Calculated results with some random noise added

At the approximate HSE06 level, N at an O site in HfZrO4 (Pc) (an ordered alloy) shows a transition level above valence band (+1/-1) of 1.99 eV. At the approximate HSE06 level, an extra H atom between lattice sites paired with one Sn atom in place of a host Ge atom at nearest-neighbour distance in zinc-blende SiGe (an ordered alloy) (remark: Sn_Ge–H_i(+1) can rearrange into a lower defect) shows a transition level above valence band (+1/-1) of 0.11 eV. At the approximate HSE06 level, the nearest-neighbour configuration of a single C atom replacing B and one S atom in place of a host N atom in BN (F-43m) (remark: C_B–S_N can rearrange into a lower defect) shows a transition level above valence band (+2/+1) of 4.11 eV. According to approximate HSE06, F occupying one O site immediately neighbouring Lu substituting for Hf in baddeleyite-type HfO2 has a position of the 0/-1 level above the VBM of 5.68 eV. At the approximate HSE06 level, a complex of a N_O substitution and S at an O site in β-Ga2O3 (remark: N_O–S_O(+5) may not be converged; the host may rearrange around N_O–S_O(+5)) shows a transition level above valence band (+5/+3) of 0.72 eV. According to approximate HSE06, Mg on the Zr site in monoclinic ZrO2 (remark: the host may rearrange around Mg_Zr(+2); the host may rearrange around Mg_Zr(+1)) has a transition level above valence band (+2/+1) of 0.18 eV. According to approximate HSE06, interstitial Cu paired with substitutional La on the Al site at nearest-neighbour distance in α-Al2O3 (remark: the host may rearrange around La_Al–Cu_i(-1)) has a transition level above valence band (+1/-1) of 6.53 eV. According to approximate HSE06, P on Ge's site next to interstitial H in diamond-cubic Ge (Fd-3m) (remark: at or just beyond a band edge in HSE06) has a +2/0 charge-state transition energy above the VBM of 0.42 eV. At the approximate HSE06 level, a single Hf vacancy with the Ti-on-Hf substitution as its nearest neighbour in HfSiO4 (I41/amd) (remark: Ti_Hf–v_Hf(-4) may not be converged; Ti_Hf–v_Hf(-5) may not be converged) shows a transition level above valence band (-4/-5) of 5.42 eV. At the approximate HSE06 level, a complex of C in place of one O atom and Zr at an In site in bixbyite In2O3 (remark: C_O–Zr_In(+2) has rearranged away from the named sites) shows a transition level above valence band (+2/0) of 2.35 eV. At the approximate HSE06 level, the F_O-V_La complex in hexagonal La2O3 (remark: the host may rearrange around F_O–v_La(+1); the host may rearrange around F_O–v_La(0); F_O–v_La can rearrange into a lower defect) shows a ε(+1/0) referenced to the valence band edge of 1.37 eV. At the approximate HSE06 level, the Fe_Ga-Mg_Ga complex in wurtzite GaN shows a 0/-1 level, VBM-referenced of 0.88 eV. At the approximate HSE06 level, Se on the Si sublattice and Te substituting for Si on neighbouring sites in silicon shows a thermodynamic +1/0 level above the valence band of 1.24 eV. At the approximate HSE06 level, an extra O atom between lattice sites directly beside the H_i defect in bixbyite Y2O3 shows a transition level for +1/-1 relative to the VBM of 2.1 eV. According to approximate HSE06, Ag on the Zn sublattice as a nearest neighbour of substitutional Sn on the Zn site in wurtzite ZnO has a thermodynamic charge transition level (+2/+1) from the valence band of 0.25 eV. According to approximate HSE06, a Ga_Cd substitution paired with a Te vacancy in zinc-blende CdTe has a position of the +3/+1 level above the VBM of 0.14 eV. According to approximate HSE06, the Al monovacancy paired with O substituting for As at nearest-neighbour distance in zinc-blende AlAs has an energy of the -1/-2 transition above the valence band top of 1.12 eV. At the approximate HSE06 level, the C_O substitutional defect directly beside an extra Na atom between lattice sites in α-quartz SiO2 (P3221) shows a 0/-1 thermodynamic level (from VBM) of 4.12 eV. According to approximate HSE06, a single Al atom replacing Si and the N-on-O substitution on neighbouring sites in orthorhombic Si2N2O has a transition level above valence band (-1/-2) of 4.22 eV. At the approximate HSE06 level, N on C's site in cubic diamond (C) shows a +1/0 level, VBM-referenced of 4.05 eV. According to approximate HSE06, S on P's site next to interstitial H in ZB InP has a (+2/0) level measured from the valence band maximum of 0.42 eV. At the approximate HSE06 level, the Si monovacancy adjacent to interstitial O in β-Si3N4 (P63/m) (remark: the host may rearrange around v_Si–O_i(-5); v_Si–O_i(-5) may not be converged; the host may rearrange around v_Si–O_i(-6); v_Si–O_i(-6) may not be converged; v_Si–O_i can rearrange into a lower defect) shows a position of the -5/-6 level above the VBM of 4.06 eV. At the approximate HSE06 level, Be at a Si site in β-SiC shows a -1/-2 level, VBM-referenced of 1.78 eV. At the approximate HSE06 level, Te on P's site next to a vacancy of P in 3C-GaP (remark: Te_P–v_P can rearrange into a lower defect) shows a transition level above valence band (+2/0) of 0.4 eV.